- hexagonal CsRb₆O (space group P6̄, #174): ML-DFT-r2SCAN bulk resistivity at room temperature 15.1 μΩ-cm
- monoclinic Nb₉TaY₁₀O₄₀ (space group P2, #3): ML-DFT-r2SCAN (remark: without LO-TO splitting) highest Γ-point phonon frequency 850 1/cm
- monoclinic SnCdCu₂TeSe₃ (space group Cm, #8), fluorine dopant on a tellurium site (FTe), growth conditions giving the lowest defect formation energy: ML-r2SCAN+rVV10 with HSE06 band edges (remark: further charges may be stable) E_form (EF at midgap) 1.22 eV
- WIr in contact with Si (111): ML-r2SCAN with HSE06 band edges (remark: this method failed a lab check) n-type Schottky barrier height 0.63 eV
- AcI3 (space group P63/m), (21-31) surface: ML-r2SCAN+rVV10 E_surf 0.25 J/m²
- junction between HgₓMg₁₋ₓS (x = 0.6875) and HgₓMg₁₋ₓS (x = 0.375), pseudomorphic on InP(110): ML-HSE06 + SOC (remark: this method failed a lab check) hole barrier from Hg₀.₆₈₇₅Mg₀.₃₁₂₅S into Hg₀.₃₇₅Mg₀.₆₂₅S 0.33 eV
- rhombohedral BaTm₂O₇B₂ (space group R32, #155): ML-DFT-r2SCAN valence-band hole effective mass 3.2 m_e
- melt-quenched amorphous S₀.₆₄Zr₀.₁₉Se₀.₁₇: ML-r2SCAN with HSE06's shift (remark: a learned potential made the glass; this method failed a lab check) estimated Tauc gap 1.88 eV
- cubic carborundum (space group F4̄3m, #216), aluminum dopant on a carbon site (AlC): ML-DFT-HSE06 (remark: further charges may be stable) charge-state transition level (-/0) referenced to the VBM 1.91 eV
- junction between SrTiO₃ and LaₓBi₁₋ₓInO₃ (x = 0.5), pseudomorphic on BaTiO₃(001): an ML model of a dielectric-dependent hybrid + SOC (remark: this method failed a lab check) hole barrier from SrTiO₃ into La₀.₅Bi₀.₅InO₃ -0.44 eV
- melt-quenched amorphous S₀.₈₂Nb₀.₁₈: ML-r2SCAN with HSE06's shift (remark: a learned potential made the glass; this method failed a lab check) estimated Tauc gap 1.70 eV
- orthorhombic Ni₈Ge₂Ga (space group Immm, #71): ML-DFT-r2SCAN bulk modulus 195 GPa
- antimonene monolayer/Pb (111): ML-r2SCAN+rVV10 with HSE06 band edges (remark: this method failed a lab check) n-type Schottky barrier height 0.64 eV
- junction between MgS₁₋ₓTeₓ (x = 0.5625) and ZnTe, pseudomorphic on InP(001): ML-HSE06 + SOC (remark: this method failed a lab check) hole barrier from MgS₀.₄₃₇₅Te₀.₅₆₂₅ into ZnTe -0.90 eV
- Gd2GeMoO8 (space group P4/mmm): ML-DFT-r2SCAN valence-band hole effective mass 2.55 m_e
- (1 0 5)-oriented tetragonal Hf₃Sr₄O₁₀ surface (space group I4/mmm, #139), from the bulk band edges: ML-DFT-r2SCAN valence band maximum below the vacuum level 4.89 eV
- monoclinic Zn₉Se₈Br₂ (space group Pm, #6): ML-DFT-HSE06 estimated bandgap energy 2.49 eV
- melt-quenched amorphous In₀.₅₇Mg₀.₄W₀.₀₃O₁.₃₄: ML-DFT-r2SCAN (remark: a learned potential made the glass) static dielectric constant 14.5
- Ca₂Si (100)/cubic CdS (110): ML-r2SCAN+rVV10 (remark: this method failed a lab check) separation work 1.47 J/m²
- C in the W matrix (T = 400 K): ML-DFT-r2SCAN ΔG_seg at grain boundaries -2.82 eV
- CaNiRhAs2 (space group I-4m2): ML-DFT-r2SCAN shear modulus G 31.2 GPa
- a-Al₀.₆₉C₀.₃₁ (mass density 1.972 g cm⁻³): ML-r2SCAN+rVV10 (remark: a learned potential made the glass) E 112 GPa
- tetragonal MoHo₂C₂ (space group P4₂/mnm, #136): ML-DFT-PBEsol bulk modulus 155 GPa
- V2FeMoOs2 (space group R3m): ML-DFT-r2SCAN plasma energy 3.58 eV